Br2O5(011) slab in P2_1/c, No. 14, from the bulk band edges by ML-r²SCAN+rVV10 → ionization energy 8.27 eV
Ba6Mg2Al2Ge4O19(100) slab in C2, No. 5, from the bulk band edges by ML-r2SCAN → ionization energy 5.50 eV
InBa(O2)2 in C2, (001) surface, from the bulk band edges by ML-r2SCAN → ionization energy 4.47 eV
Cs4CeY3S8(0001) slab in R-3m, No. 166, from the bulk band edges by ML-HSE06 → ionization energy 2.20 eV
BaTaO2N(101) slab in I4/mcm, No. 140, from the bulk band edges by ML-HSE06 → ionization energy 4.99 eV
Tl2O3(11-20) slab in P-3m1, No. 164, from the bulk band edges by ML-HSE06 → ionization energy 7.05 eV
CsNa2CuCl4 in Cmcm, (101) surface, from the bulk band edges by ML-r²SCAN+rVV10 → ionization energy 4.49 eV
PbNi2O4F2(110) slab in Pnma, No. 62, from the bulk band edges by ML-HSE06 → ionization energy 7.67 eV